# Output of a DFT surrogate for real and hypothetical materials (not simulated directly)

Within ML-r2SCAN, a (11-21) slab of Pd2In8Zr3MgBa2 [P321] is found to have a workfunction of 3.61 eV. Within ML-r2SCAN, a (001) slab of InMg3Sr [C2/m] is found to have a workfunction of 3.15 eV.